| crystal | space group | theory | energy spacing of the two uppermost valence bands [eV] |
|---|---|---|---|
| CuP4S3Br | Cmce | ML-r2SCAN+rVV10 | 0.01 |
| NaKSeO4 | P31c, trigonal | ML-DFT (r2SCAN) | 0.00 |